Machine-learning estimates, not calculations

With ML-HSE06, we obtain for Cu on Zn's site next to Hf on Zn's site in wurtzite ZnO [P63mc] a binding energy of the neutral pair of 0.81 eV.

With ML-HSE06, we obtain for the C_Si substitutional defect paired with one Re atom in place of a host Si atom at nearest-neighbour distance in diamond cubic Si [Fd-3m] a stabilization energy of the pair in C_Si(0) + Re_Si(+2) → C_Si–Re_Si(+2) of 0 eV.

With ML-predicted HSE06, we obtain for the V_Si-Cu_i pair in 4H-SiC a charge-conserving binding energy for v_Si(-1) + Cu_i(+1) → v_Si–Cu_i(0) of 3 eV.

With estimated HSE06, we obtain for the 1NN complex of the Fe_Ce substitutional defect with the As-on-Ce substitution in ceria (CeO2) [Fm-3m] (remark: shallow levels aren't counted) a (+2/+1) level measured from the valence band maximum of 0.93 eV.

Calculations on Be substituting for Ga paired with Hf substituting for Ga in wurtzite GaN [P63mc] with ML-HSE06 yield a charge-conserving binding energy for Be_Ga(-1) + Hf_Ga(+1) → Be_Ga–Hf_Ga(0) of 0.59 eV.

Calculations on the In vacancy as a nearest neighbour of substitutional Ag on the In site in zinc-blende InP with ML-estimated HSE06 (remark: shallow levels aren't counted) yield a thermodynamic charge transition level (+1/0) from the valence band of 0.08 eV.

Calculations on chlorine hopping via vacancies in ZrSiO4 [I41/amd] (zircon-type, on O's site, paired with a vacancy of O, charge +1) with ML-estimated r2SCAN yield a long-range migration barrier of 4.07 eV.

With ML-predicted HSE06, we obtain for As in place of one O atom next to a H_i interstitial in low quartz (SiO2) a binding energy (attraction positive) for As_O(0) + H_i(+1) → As_O–H_i(+1) of 1.06 eV.

Calculations on the Be_Zr-Na_i complex in HfZrO4 [Pc] (an ordered alloy) with surrogate HSE06 yield a defect-pair binding energy for Be_Zr(+1) + Na_i(+1) → Be_Zr–Na_i(+2) of 0.93 eV.

With ML-estimated HSE06, we obtain for an extra F atom between lattice sites immediately neighbouring a single Li interstitial in diamond-cubic Ge [Fd-3m] a pair binding energy (F_i(-1) + Li_i(+1) → F_i–Li_i(0)) of 0.55 eV.

With ML-predicted r2SCAN, we obtain for interstitial Ta in charge state +5 in YOF [R-3m] (rhombohedral) a migration barrier of 2.49 eV.

With ML-predicted r2SCAN, we obtain for interstitially diffusing He [+2] in Al2O3 (corundum) a long-range migration barrier of 2.65 eV.